Properties predicted by machine learning for possibly hypothetical materials.

1. YSi/In₂AsP(001) metal-semiconductor junction: ML-r2SCAN interface energy per unit area -0.56 J/m²
2. Y₃Au₂/Ga₂AsSb(110) metal-semiconductor junction: ML-r2SCAN interface energy per unit area -1.13 J/m²
3. YIn₃/In₂AsP(110) metal-semiconductor junction: ML-r2SCAN interface energy per unit area 0.24 J/m²
4. Au₂Pb/CdTe(001) metal-semiconductor junction: ML-r2SCAN interface energy per unit area 0.31 J/m²